Neural-network predictions (not first-principles results):

crystal & space group & functional & binding energy per atom relative to free atoms (SOC included) [eV per atom] \\
\hline
Rb2GeI2Cl2 & I4/mmm & ML-r2SCAN+rVV10 & 2.92 \\
Sc2ZrRh3AuAs4 & Pm & ML-r2SCAN & 5.00 \\